# Predictions of a model fitted to DFT (not calculations)

We ran ML-DFT-HSE06 on B4 Ge3 O11 Zn1 (P$\bar{1}$) and found that its estimated direct gap E$_g$^dir is 4.9 eV.

We ran ML-DFT-r2SCAN on Ta2V3Ir5W2 (I-4) and found that its Ranganathan–Ostoja-Starzewski anisotropy index is 0.26.

When F6 Ir1 Mg1(10$\bar{1}$1) surface (R$\bar{3}$) is calculated with ML-DFT-r2SCAN, the occupied surface-state energy referenced to the valence band top is 0.22 eV.

When Ti2GaC2 (C2/c) is calculated with ML-DFT-r2SCAN, the absorptive part of the interband relative permittivity at 3 eV is 14.